{"formula": "Ru(0001)/CaMoO4(112) interface", "xc": "ML-r²SCAN+rVV10 with HSE06 band edges", "n-type barrier height [eV]": 0.81}
{"formula": "Cu3Au(111) on LiYF4(101) (scheelite structure)", "xc": "ML-r²SCAN+rVV10 with HSE06 band edges", "n-type barrier height [eV]": 4.41}
{"formula": "Re(0001) on YVO4(110) (zircon structure)", "xc": "ML-r²SCAN+rVV10 with HSE06 band edges", "n-type barrier height [eV]": 0.45}
{"formula": "NiAl(110)/KCl(001) interface", "xc": "ML-r²SCAN+rVV10 with HSE06 band edges", "n-type barrier height [eV]": 3.65}
{"formula": "Os(0001) on Mg-ended KMgF3(001) (cubic perovskite structure)", "xc": "ML-r²SCAN+rVV10 with HSE06 band edges", "n-type barrier height [eV]": 5.12}
{"formula": "Pd(001)/Li-terminated LiAlO2(101) interface", "xc": "ML-r²SCAN+rVV10 with HSE06 band edges", "n-type barrier height [eV]": 3.20}
{"formula": "Sc(0001) on LiCl(001) (rock salt structure)", "xc": "ML-r²SCAN+rVV10 with HSE06 band edges", "n-type barrier height [eV]": 2.38}
{"formula": "K(110) on HfSiO4(101) (zircon structure)", "xc": "ML-r²SCAN+rVV10 with HSE06 band edges", "n-type barrier height [eV]": 2.32}